Estimates for ideal, clean interfaces

formula	method	remark	work of interfacial separation [J/m2]
Pm-3m ScPd3(111) on P6/mmm ScB2(0001)	estimated r²SCAN+rVV10	-	4.6
In₂Ge₂O₇ (110) covered by YZn (111)	estimated r²SCAN+rVV10	this method failed a lab check: work of separation	2.7